Machine-learning estimates for known or invented materials.

Task: estimate the ML-DFT (r2SCAN) result for a neutral Ni vacancy in SrNiC (space group P-1) (Ni-rich).
Answer: change in net magnetisation 0.00 μB

Q: What does ML-DFT (r2SCAN) give for a neutral vacancy on the Si sublattice in NiPt₃Si₄ (space group P2₁/m, no. 11) (in the silicon-rich limit)?
A: The change in net magnetisation is 0.00 μB.